{"compound": "NbZnAg", "space_group": "Pnma", "method": "ML-DFT-r2SCAN", "shear modulus [GPa]": 47.2}